Estimated by a model fitted to DFT

Pd3Te2 (110)/HfH2 (101) | ML-predicted r2SCAN+rVV10 | work of separation W_sep 2.2 J m⁻²